TiCdAg₂S₄ [I4̄2m], neutral S vacancy (V_S), at the S-rich extreme
functional: ML-r²SCAN+rVV10
formation energy: 2.5 eV

I4/mmm XeF₂(101) on top of P4/nmm Ba₂OTe(001)
functional: ML-r²SCAN+rVV10
remark: this method failed a lab check
work of separation: 0.8 J/m²

amorphous hafnium silicon oxynitride (Si/(Hf+Si) = 0.48, N/(N+O) = 0.16)
functional: ML-r²SCAN+rVV10
remark: a learned potential made the glass
Young's modulus: 119 GPa

Mo(110) bonded to NaTaO₃(001)
functional: ML-r²SCAN+rVV10
remark: this method failed a lab check
work of separation: 1.9 J/m²

GaScCu₂S₄ [I4̄]
functional: ML-r2SCAN
static dielectric constant: 10

ordered Sr₀.₅Ca₀.₅Sn₃ [P4/mmm]
functional: ML-r2SCAN
estimated band gap: 0.0 eV

GaZnRu₂Sc₄ [P4/mmm]
functional: ML-r2SCAN
plasma frequency: 4.4 eV

HfRu₁₀Tl₈Cs₂Si₉O₄₀ [P1]
functional: ML-HSE06
static dielectric constant: 12